Estimates, from a fitted model

# ML-estimated linear thermal expansion coefficient [10⁻⁶/K]; ML-estimated total thermal conductivity [W m⁻¹ K⁻¹]; ML-estimated Debye temperature [K]; ML-estimated bulk modulus B [GPa]
La$_2$SrTe$_5$S$_{14}$ | 17 0.71 208 29.5
BiBrCl$_2$ | 28 0.52 135 18.2
Ti2.7Zr0.3O | 9 13 465 159
YCo$_2$Os$_2$ (#139) | 8 13 274 188
Sc$_6$Ce$_4$C$_3$O$_9$ | 9 3.1 471 134
Ni$_{0.46}$Pd$_{0.54}$ | 14 100 337 181
NaYbSe$_2$O$_8$ | 14 3.0 335 61
AgNdS$_2$ | 14 1.0 249 66